Compound; Symmetry; Functional; Birefringence magnitude
MoAc2O5; Pnma, no. 62; ML-r²SCAN0, of the electrons alone, at long wavelengths; 0.081